# A fitted model's guesses for possibly hypothetical materials

| Formula | Symmetry | Functional | ρλ [×10⁻¹⁶ Ω m²] |
|---|---|---|---|
| orthorhombic Si2Au3Zn5 | Cmc2_1 | ML-r2SCAN meta-GGA | 25.1 |
| orthorhombic YPd5Au2 | Immm | ML-r2SCAN meta-GGA | 18.5 |
| tetragonal Dy2Ag3ZnAl4 | P-4m2 | ML-r2SCAN meta-GGA | 13.1 |
| Sc2Pd9Pt | I41/a | ML-r2SCAN meta-GGA | 16.1 |
| Hf2ZrPd4As4 | Pm | ML-r2SCAN meta-GGA | 162 |
| LaBa2B2 | C2/c | ML-r2SCAN meta-GGA | 41.1 |
| DyCuPb | P63mc | ML-r2SCAN meta-GGA | 72 |
| Sr3Sm3Ga6Cu4 | Pnma | ML-r2SCAN meta-GGA | 30.8 |
| tetragonal Ba2IrGa10 | I4/mmm | ML-r2SCAN meta-GGA | 19.6 |
| Y3Pt2Cu2Si4 | Immm | ML-r2SCAN meta-GGA | 16.2 |
| tetragonal LaTi2Ga4 | I4/mmm | ML-r2SCAN meta-GGA | 24.1 |
| Sc2PdGa | P4/mmm | ML-r2SCAN meta-GGA | 14.5 |